ML estimates (not first-principles results).

| compound | symmetry | theory | remark | ω_max(Γ) [cm-1] |
|---|---|---|---|---|
| monoclinic (OH8N5)(O4N5) | P2_1, #4 | ML-DFT (r2SCAN) | without LO-TO splitting | 3417 |
| rhombohedral niobium diarsenide (NbAs2) | R3, #146 | ML-DFT (r2SCAN) | without LO-TO splitting | 289 |
| monoclinic KRbZr6O13 | C2/m, #12 | ML-DFT (r2SCAN) | without LO-TO splitting | 827 |
| monoclinic Sr2Ga2GeO7 | P2_1, #4 | ML-DFT (r2SCAN) | without LO-TO splitting | 835 |
| tetragonal Ba3In2O5Cl2 | I4/mmm, #139 | ML-DFT (r2SCAN) | without LO-TO splitting | 670 |
| tetragonal Ge3Al | P-4m2, #115 | ML-r2SCANh | without LO-TO splitting | 362 |
| Sb2(IO4)3 | C2/c | ML-DFT (r2SCAN) | without LO-TO splitting | 828 |
| monoclinic Sr6Mg2Pb3I16Cl6 | C2/m, #12 | ML-r2SCAN+rVV10 | without LO-TO splitting | 254 |
| tetragonal K2HgO2 | I4/mmm, #139 | ML-r2SCAN+rVV10 | without LO-TO splitting | 628 |
| SrBOF3 | P21/c | ML-DFT (r2SCAN) | without LO-TO splitting | 1223 |
| rhombohedral Ba3YRhO6 | R-3c, #167 | ML-DFT (r2SCAN) | without LO-TO splitting | 543 |
| orthorhombic EuNi7Bi28C7Se | Cmmm, #65 | ML-r2SCAN+rVV10 | without LO-TO splitting | 815 |
| monoclinic SrLaHfTaO4N2 | Pc, #7 | ML-hybrid DFT (HSE06) | without LO-TO splitting | 910 |
| monoclinic CaLaAlCrO6 | Pc, #7 | ML-r2SCAN+U | without LO-TO splitting | 786 |
| monoclinic Ba13GeO14 | P2_1/m, #11 | ML-DFT (r2SCAN) | without LO-TO splitting | 492 |
| monoclinic Bi2Sb2P3S12O3 | Cc, #9 | ML-DFT (r2SCAN) | without LO-TO splitting | 866 |
| trigonal titanium oxynitrate (TiO(NO3)2) | P-3, #147 | ML-DFT (r2SCAN) | without LO-TO splitting | 1681 |
| monoclinic Ga2AlVN6 | C2/c, #15 | ML-r2SCAN+U | without LO-TO splitting | 1041 |
| cubic columbium carbide (NbC) | Fm-3m, #225 | ML-DFT (r2SCAN) | without LO-TO splitting | 486 |
| Ag2In3S6 | C2/m | ML-DFT (r2SCAN) | without LO-TO splitting | 295 |
| K2Rb4SrZrBr2O5 | P4/mmm | ML-r2SCAN+rVV10 | without LO-TO splitting | 624 |
| orthorhombic Lu3RhS6 | Fdd2, #43 | ML-r2SCAN+rVV10 | without LO-TO splitting | 358 |
| monoclinic PtTe16S7O56 | Pm, #6 | ML-r2SCAN+rVV10 | without LO-TO splitting | 1203 |
| tetragonal GaBP2 | I-42d, #122 | ML-DFT (r2SCAN) | without LO-TO splitting | 688 |
| trigonal Ga2AlSbTe6 | P31m, #157 | ML-r2SCAN+rVV10 | without LO-TO splitting | 330 |
| orthorhombic CaYCuTeS2 | Cmcm, #63 | ML-r2SCAN+rVV10 | without LO-TO splitting | 294 |
| tetragonal Ac2HfN2Se2 | P4_2/nmc, #137 | ML-DFT (r2SCAN) | without LO-TO splitting | 629 |
| hexagonal Ca10V3O12(SbO4)3F2 | P-6, #174 | ML-DFT (r2SCAN) | without LO-TO splitting | 915 |
| Nd2NiSnO6 | P21/c | ML-r2SCAN+U | without LO-TO splitting | 648 |
| triclinic Ca3TaO6 | P1, #1 | ML-DFT (r2SCAN) | without LO-TO splitting | 773 |
| ScAg3 | P3 | ML-DFT (r2SCAN) | without LO-TO splitting | 215 |
| trigonal BGeSe3 | P-31m, #162 | ML-r2SCAN+rVV10 | without LO-TO splitting | 716 |